Estimated by a model fitted to DFT

Compound, Symmetry, System, Method, Remark, Result
HfZrO4, Pc, "interstitial H atom immediately neighbouring the As_O substitutional defect, an ordered alloy", estimated HSE06, shallow levels aren't counted, location of ε(+4/+2) above the valence band edge 1.94 eV
wurtzite GaN, -, W_Ga-V_N complex, ML-HSE06, -, energy gain upon W_Ga(0) + v_N(+1) → W_Ga–v_N(+1) 1.51 eV
"crystalline InGaZnO4, with Ga and Zn ordered in rows", -, Mn_Zn-V_In pair, ML-estimated HSE06, -, "binding energy, neutral complex from neutral partners 0.83 eV"
anatase (TiO2), -, nearest-neighbor pair of a manganese atom at an interstitial site and substitutional phosphorus on the titanium sublattice, surrogate HSE06, -, binding energy (positive if they attract) (P_Ti(+1) + Mn_i(+3) → P_Ti–Mn_i(+4)) 0.51 eV
WS2, P63/mmc, "chlorine migration by the interstitial mechanism, bulk 2H, charge -1", ML-predicted HSE06, -, activation energy for migration 0.99 eV
polar orthorhombic HfO2, -, Ti_Hf-Be_i complex, ML-HSE06, -, energy released by the reaction Ti_Hf(-1) + Be_i(0) → Ti_Hf–Be_i(-1) 0.38 eV
bixbyite In2O3, -, complex of the La_In substitutional defect and one Na atom in place of a host In atom at nearest-neighbour separation, surrogate HSE06, -, binding energy of the pair in charge state 0 0.6 eV
sapphire (Al2O3), -, As_O-V_Al complex, surrogate HSE06, -, binding energy of the complex formed via As_O(+3) + v_Al(+2) → As_O–v_Al(+5) 7.38 eV
zinc-blende AlAs, -, substitutional In on the Al sublattice next to a Ni_i interstitial, estimated HSE06, -, equilibrium binding energy at the valence band's top 0.05 eV
β-Si3N4, -, nearest-neighbor pair of a Si_N substitution and a Nb_Si substitution, ML-HSE06, -, pair binding energy (Nb_Si(-1) + Si_N(-1) → Nb_Si–Si_N(-2)) 0.7 eV
molybdenite (MoS2), P63/mmc, "interstitial Li next to an extra, interstitial Mn atom", ML-predicted HSE06, -, complex binding energy for total charge +2 -0.21 eV
fcc Au, -, Pd(Au) diffusing via V(Au), estimated r2SCAN, -, diffusion barrier 0.93 eV